Estimates only: a machine-learned model predicted what each named method would give, and no value below is a calculation or measurement. Some random noise has been added.

Turning to the ZnV complex in diamond cubic Si (Fd-3m) with a single B interstitial attached, the ML-estimated HSE06 interstitial trapping energy (energy before capture minus energy after, neutral charge states throughout) amounts to 5.52 eV.
For the binding energy (positive if they attract) (between neutral defects) for the Se–Fe complex (Se(Si)–Fe(Ge)) in zinc-blende SiGe (F-43m, cubic, modeled as an ordered alloy), the ML-estimated HSE06 value is about 2.28 eV.
The ML-estimated HSE06 number for the sequential binding energy (energy with which the preformed neutral cluster holds one further neutral interstitial) of a complex of one vacancy and four Ga on adjoining lattice sites in Si-I with Hf at an interstitial site attached is about 2.1 eV.
For the Li interstitial attached to the BeV cluster in diamond-cubic germanium (Fd-3m, no. 227), the ML-estimated HSE06 trapping energy (energy released when the neutral cluster binds one more neutral interstitial) is about 1.52 eV.
Note that the ML-estimated HSE06 total binding energy (fully separated minus clustered, neutral charge states throughout) for a vacant site bordered by one Te and three Ga in substitutional positions in diamond-cubic germanium is 4.2 eV.
For the Fe-C pair (Fe_Ge–C_Ge) in diamond-cubic germanium (No. 227), the association energy for neutral pair from neutral constituents (positive means attraction) at the ML-estimated HSE06 level of theory is 0.7 eV.
The entry for an arsenic–sodium defect pair (As<sub>Ge</sub>–Na<sub>i</sub>) in germanium records the ML-estimated HSE06 association energy for neutral pair from neutral constituents (energy released on pairing) as 0.2 eV.
When Si containing the Al_i defect attached to the vacancy-centred Se3V cluster is treated with ML-estimated HSE06, the capture energy (drop in energy on adding one neutral interstitial to the neutral cluster) is 2.19 eV.
Our ML-estimated HSE06 estimate of the pair binding energy (energy released on pairing) for neutral defects for a pair made of an indium substitutional and a nitrogen substitutional in Si is 2.3 eV.
Within the ML-estimated HSE06 approximation, the association energy (neutral pair from neutral constituents, energy cost of separating the pair) for the Fe interstitial adjacent to Si-site Cd in zincblende SiGe (F4̄3m, #216, ordered alloy) takes the value 1.5 eV.
For the cluster binding energy (isolated neutral vacancy and dopants minus the neutral cluster) for a single In4V defect in elemental silicon, the ML-estimated HSE06 value is 6.7 eV.
System: the vacancy-centred Ge2P2V cluster in diamond cubic Si (Fd-3m); functional: ML-estimated HSE06; total binding energy (energy released on assembling the neutral cluster from isolated neutral defects): 4.35 eV.
The binding energy for neutral defects (energy released on pairing) obtained with ML-estimated HSE06 for the Br$_{Si}$-N$_{i}$ associate in zinc-blende Si$_{0.5}$Ge$_{0.5}$ (ordered alloy phase) is 1.4 eV.
Note on the ($\mathrm{Zr_{Si}}$ + $\mathrm{Br_{Ge}}$) complex in zinc blende Si$_{0.5}$Ge$_{0.5}$ (an ordered alloy): binding energy of the complex (neutral pair from neutral constituents, positive = bound) with ML-estimated HSE06 is 2.15 eV.
Method: ML-estimated HSE06; property: E_b for neutral pair from neutral constituents (energy released on pairing); structure: Te on Ge's site next to Zn on Ge's site in diamond-cubic Ge (Fd-3m); value: 1.9 eV.
Using ML-estimated HSE06, we find that the E_b (energy released on pairing) for neutral pair from neutral constituents for substitutional zinc next to manganese in an interstitial position in Ge is 1.70 eV.
For one Ti atom in an interstitial position held at the dopant-decorated vacancy Al2V in diamond-cubic Ge (Fd-3m), the neutral-interstitial binding energy at the ML-estimated HSE06 level of theory is 2.1 eV.
System: Al on Ge's site next to interstitial Sc in zinc-blende SiGe (F-43m, an ordered alloy); functional: ML-estimated HSE06; binding energy for neutral pair from neutral constituents (energy released on pairing): 1.79 eV.
